{"formula": "Ge₄Te₈As₆N₃", "sg": "C2/m", "xc": "ML-r²SCAN+rVV10", "estimated bandgap energy [eV]": 0.00}